Approximate values from a learned model:

According to ML-r²SCAN+rVV10, the Sc2SSe2 bilayer (remark: this method failed a lab check) has an ideal work of separation of 0.285 J/m².